Estimates from a network trained on simulations for materials that may not exist:

| formula | space group | case | theory | remark | result |
|---|---|---|---|---|---|
| silver rhodium germanide AgRh$_{6}$Ge$_{5}$ | #71 | - | ML-r2SCAN | - | estimated E$_{g}$ 0.00 eV |
| strontium gold sulfide SrAu$_{2}$S$_{2}$ | #141 | Bi replacing Sr | ML-r2SCAN+rVV10 with HSE06 band edges | further charges may be stable | ε(0/−) − E$_{v}$ 1.80 eV |
| AgCuZnSnTe$_{4}$ | #82 | Ag vacancy defect | ML-HSE06 | further charges may be stable | ε(0/−) − E$_{v}$ 0.04 eV |
| Zn3Al2As4 | P-42m | - | ML-r2SCAN+rVV10 | - | estimated E$_{g}$ 0.66 eV |
| nickel titanium oxide NiTiO$_{3}$ | #148 | - | ML-r2SCAN | - | r2SCAN-BTE orientationally averaged lattice thermal conductivity at room temperature in the isotopically pure limit 11.7 W m-1 K-1 |
| strontium ruthenium oxide Sr$_{4}$Ru$_{3}$O$_{10}$ | #14 | - | ML-r2SCAN | - | enthalpy of formation -2.17 eV atom⁻¹ |
| iron manganese oxide FeMn$_{3}$O$_{8}$ | #71 | (001) face | ML-RPBE | - | N adsorption energy (RPBE) 1.95 eV |
| NaClF$_{4}$ | #140 | pair of Cl_Na and Na_Cl antisite defects, charge: 0 | ML-r2SCAN | - | energy cost of swapping two nearby atoms 1.92 eV |
| Zr$_{2}$Cr$_{2}$Ge$_{2}$C | #12 | - | ML-r2SCAN | - | shear modulus 85 GPa |
| CaLuGaNi$_{4}$Sn$_{2}$ | #225 | (111) face | ML-r2SCAN | - | electron work function 2.95 eV |
| PbTiO$_{3}$/KNbO$_{3}$ grown on KTaO$_{3}$(001) | - | - | an ML model of a dielectric-dependent hybrid with spin–orbit coupling | this method failed a lab check | valence band discontinuity ΔE$_{v}$ (positive if higher in PbTiO$_{3}$) 0.98 eV |
| Ba$_{4}$MgSbO$_{8}$ | #1 | - | ML-r2SCAN | - | shear modulus 41.5 GPa |
| intermetallic Fe$_{3}$Cu$_{28}$Rh$_{9}$ | #166 | - | ML-r2SCAN+rVV10 | - | enthalpy of formation 0.00 eV atom⁻¹ |
| a-Hf-Ti-Si-O (cation ratio Hf:Ti:Si = 43:40:17) | - | - | ML-r2SCAN with HSE06's shift | a learned potential made the glass; this method failed a lab check | estimated E$_{g}$ (Tauc) 4.30 eV |
| strontium tantalum niobium oxide Sr$_{5}$Ta$_{4}$Nb$_{6}$O$_{30}$ | #164 | - | ML-r2SCAN | without LO-TO splitting | highest-frequency Γ mode without LO–TO splitting 937 cm-1 |
| intermetallic RbHgBi | #38 | - | ML-r2SCAN+rVV10 | - | enthalpy of formation -0.32 eV atom⁻¹ |